Crystal, Space group, Theory, Result
SrSiP₂, "C2/c, No. 15", ML-r²SCAN, r2SCAN-calculated ε_inf 7.95
Sc₄Te₄I₃Cl, "Pnma, No. 62", ML-r²SCAN, r2SCAN-calculated ε_inf 7.01
YbSnCl4, P2/m, ML-r²SCAN, r2SCAN-calculated ε_inf 4.29
KAcHfO₄, "I4̄2m, No. 121", ML-HSE06, clamped-ion dielectric permittivity ε(∞) 3.60
LiCaH₃, "Pnma, No. 62", ML-r²SCAN, clamped-ion dielectric permittivity ε(∞) 3.82
TlMnZrF7, Cmcm, ML-HSE06, clamped-ion dielectric permittivity ε(∞) 2.54
Cs₂NaYF₆ (cesium sodium yttrium fluoride), "Fm3̄m, No. 225", ML-HSE06, clamped-ion dielectric permittivity ε(∞) 2.16
MgCd₃O₄, "Amm2, No. 38", ML-r2SCANh, clamped-ion dielectric permittivity ε(∞) 4.16
Y₇As₃Se₆, "R3̄, No. 148", ML-HSE06, clamped-ion dielectric permittivity ε(∞) 7.67
K2Hf(SO4)2·H2O, P21/m, ML-r²SCAN, clamped-ion dielectric permittivity ε(∞) 2.60
Ga₂S₃ (gallium(III) sulfide), "P321, No. 150", ML-r²SCAN, r2SCAN-calculated ε_inf 5.38
Ca₃Mg₂Cu₂P₄, "P3̄m1, No. 164", ML-HSE06, clamped-ion dielectric permittivity ε(∞) 8.4
Ti9GeO20, P-31c, ML-HSE06, clamped-ion dielectric permittivity ε(∞) 5.82
K₂CdF₄, "Pbam, No. 55", ML-r²SCAN, clamped-ion dielectric permittivity ε(∞) 2.13
K₂Ba₂O₃, "R3̄m, No. 166", ML-r²SCAN, r2SCAN-calculated ε_inf 3.46
Ca5Zn2Sn2S3O8, Pnma, ML-PBE0, clamped-ion dielectric permittivity ε(∞) 3.90